Formula, Symmetry, Case, Method, Result
tetragonal Li5Sn2Bi, P4/mmm, (100) face, "ML-BEEF-vdW, on RPBE's structures", energy of adsorption Ead of oxygen at the BEEF-vdW level -1.23 eV
HfMn3Cu6Pt6, C2/m, (001) surface, an ML model of the study of adsorption in HSE06 (starting from r²SCAN's structures), HSE06 adsorption energy of N 0.70 eV
ZrAgZn, I4mm, (110) surface, ML-RPBE, adsorption energy of atomic carbon at the GGA-RPBE level 1.52 eV
monoclinic Ba4Ca2Sc4Bi2Te15, Cm, (10-1) face, an ML model of the study of adsorption in HSE06 (starting from r²SCAN's structures), HSE06 adsorption energy of H 0.73 eV
trigonal La2Pt6Al, P-3m1, (10-14) face, an ML model of the study of adsorption in HSE06+D4 (starting from r²SCAN's structures), E_ads(Cl) from HSE06+D4 -1.92 eV
V5SiB2 T2 phase, -, (001) face, ML-RPBE, adsorption energy of atomic oxygen at the GGA-RPBE level -2.62 eV
tetragonal Sr2Nb5O9, P4/mmm, (001) face, ML-RPBE, adsorption energy of atomic nitrogen at the GGA-RPBE level -0.21 eV
orthorhombic Zr2MoGeN, Pmma, (011) face, ML-r²SCAN, Ead of H using r²SCAN -1.09 eV
tetragonal Ti2Ta18Hg3Cd, P4mm, (001) face, an ML model of the study of adsorption in HSE06 (starting from r²SCAN's structures), HSE06 adsorption energy of H 0.06 eV
tetragonal Rh2Sb, I4/mmm, (001) face, an ML model of the study of adsorption in HSE06+D4 (starting from r²SCAN's structures), ΔE_ads(OH) at the HSE06-D4 level 0.29 eV
orthorhombic CdRuO3, Cmcm, (130) face, an ML model of the study of adsorption in HSE06+D4 (starting from r²SCAN's structures), E_ads(O) from HSE06+D4 1.44 eV
tetragonal La4CoPd3, I4/mmm, (100) face, ML-r²SCAN, r2SCAN-calculated adsorption energy E_ads for CH3 0.21 eV
hexagonal MgO, P63/mmc, (10-10) face, ML-RPBE, adsorption energy of atomic carbon at the GGA-RPBE level 4.60 eV
orthorhombic Zr4Mg13Au3, Pmm2, (001) face, ML-r²SCAN, Ead of H using r²SCAN -0.60 eV
tetragonal CuAgGa, P4/nmm, (104) face, an ML model of the study of adsorption in HSE06 (starting from r²SCAN's structures), ΔE_ads(COOH) at the HSE06 level -0.33 eV
orthorhombic CrCo2Sb, Pnma, (110) face, ML-RPBE, adsorption energy of atomic oxygen at the GGA-RPBE level -0.67 eV
cubic Ba2CoMoO6, Fm-3m, (111) face, ML-RPBE, adsorption energy of atomic hydrogen at the GGA-RPBE level -0.21 eV
Ag6AuSn2, C2/c, (11-1) surface, an ML model of the study of adsorption in HSE06 (starting from r²SCAN's structures), HSE06 adsorption energy of O 1.59 eV
Sc6IrAs2, P-62m, (0001) surface, an ML model of the study of adsorption in HSE06 (starting from r²SCAN's structures), HSE06 adsorption energy of N -2.85 eV
NaGaSn, P63mc, (10-12) surface, an ML model of the study of adsorption in HSE06 (starting from r²SCAN's structures), HSE06 adsorption energy of O -0.38 eV
hexagonal Ba5Al5Ge, P-6m2, (20-25) face, ML-RPBE, adsorption energy of atomic chlorine at the GGA-RPBE level -2.59 eV
orthorhombic LaHf2C3, Imm2, (001) face, ML-r²SCAN, Ead of S using r²SCAN -3.03 eV
monoclinic Al5Sn, C2/m, (11-2) face, ML-r²SCAN, Ead of H using r²SCAN -0.04 eV
Cs6RbS, C2/c, (100) surface, ML-RPBE, adsorption energy of atomic hydrogen at the GGA-RPBE level -0.06 eV
Zr2NbGa3, Pnma, (010) surface, an ML model of the study of adsorption in HSE06+D4 (starting from r²SCAN's structures), E_ads(H) from HSE06+D4 -0.73 eV
orthorhombic EuIrIn4, Cmcm, (010) face, ML-r²SCAN, Ead of O using r²SCAN -0.87 eV
Y4InSnC2, P-6m2, (20-21) surface, an ML model of the study of adsorption in HSE06+D4 (starting from r²SCAN's structures), E_ads(O) from HSE06+D4 -2.43 eV
monoclinic PtSn2, P21/c, (010) face, an ML model of the study of adsorption in HSE06+D4 (starting from r²SCAN's structures), ΔE_ads(CO) at the HSE06-D4 level -0.79 eV
CaCuSi2, P4/nmm, (100) surface, "ML-BEEF-vdW, on RPBE's structures", energy of adsorption Ead of sulfur at the BEEF-vdW level -2.27 eV
orthorhombic CaSc2Se4, Pnma, (001) face, an ML model of the study of adsorption in HSE06 (starting from r²SCAN+rVV10's structures), HSE06 adsorption energy of H 1.03 eV
Mg2WB2, P42/mnm, (001) surface, ML-r²SCAN, Ead of H using r²SCAN -0.44 eV
orthorhombic Ba2Mg5Ga3, Ibam, (210) face, ML-r²SCAN, r2SCAN-calculated adsorption energy E_ads for CO -1.02 eV